Task: estimate the ML-r2SCAN+rVV10 with HSE06 band edges result for a film of FeB-type ZrGe(110) on trigonal HfSe2(0001) (remark: this method failed a lab check).
Answer: electron barrier 0.2 eV

Q: What does ML-r2SCAN+rVV10 with HSE06 band edges give for a film of cubic MgAu(111) on cubic BP(111)B (remark: this method failed a lab check)?
A: The electron barrier is 1.3 eV.

Q: What does ML-r2SCAN+rVV10 with HSE06 band edges give for a film of rhombohedral PdCoO2(0001) on PbFCl-type BaHBr(001) (remark: this method failed a lab check)?
A: The electron barrier is 1.5 eV.

Task: estimate the ML-r2SCAN+rVV10 with HSE06 band edges result for Pm-3m VIr3(100) on Fm-3m Cs2TeCl6(100), fit 2 (remark: this method failed a lab check).
Answer: electron barrier 1.3 eV